Learned estimates of DFT results for real and hypothetical materials.

Mg₃Sc₂Zn₁₃Pd₂ [P6̄m2]
functional: ML-r²SCAN
lowest plasmon energy: 12 eV

Ti₄Nb₃Mo₄ [C2/m]
functional: ML-r²SCAN
lowest plasmon energy: 10 eV